Estimates, from a fitted model

# ML-estimated room-temperature thermal conductivity [W/(cm K)]
SnB4O7: 0.072
La0.01Sr1.99P2O7: 0.0165
Rb2Mg(CO3)2 [R-3m]: 0.0214
NaAgCl2: 0.0096
Sm25Ni49As33: 0.064
MgAs: 0.0234
CsO8TbW2: 0.0226
Er3Fe5O12: 0.054
K1.44Co2.96Hf5.04O16: 0.0314
AlGe2HO6: 0.054
Pr4PRuO10: 0.0168
Mg2Ge0.5Si0.5: 0.0409
Na6Li5Mn2Al3As8: 0.0257
Sr4FeB3O10: 0.0256
Ba3O7Se2: 0.0144
CsScS2 [R-3m]: 0.0186
Ta5Tl9ZnSe18: 0.00419
Ag0.25Na0.75TlBr2: 0.00283
Er6MnZn2: 0.0233
Ba2PtSnO6: 0.0424
Si3Ag4O8: 0.0175
Ag3Au2F9: 0.0086
Mn3Se2O9: 0.0247
La3Ga5O12: 0.0462
NaTa3Br16: 0.0054
Li2YbLuF8: 0.0286
NaVCuO4: 0.0254
NaMnC3N3S: 0.0321
Zr0.5Tm0.5NiSb: 0.0383
SbO4: 0.072
Ba6ErTaMn2O12: 0.0123
Tb3In5O12: 0.061